Estimates for ideal, clean interfaces

Within estimated r2SCAN+rVV10, P6/mmm TiB2(10-12) on F-43m BAs(100) (remark: this method failed a lab check: work of separation) is found to have a work of separation of 3.36 J/m2.
Within estimated r2SCAN+rVV10, a cubic YbHg (100)/trigonal titanium diselenide (0001) junction is found to have a work of separation of 2.32 J/m2.
a silicon carbide (110) (F-43m)/monoclinic Cu2SiSe3 (010) junction was studied in estimated r2SCAN+rVV10, where its work of separation equals 1.54 J/m2.
Within estimated r2SCAN+rVV10, a cubic indium antimonide (100)/P-AuBr (001) junction is found to have a work of separation of 0.24 J/m2.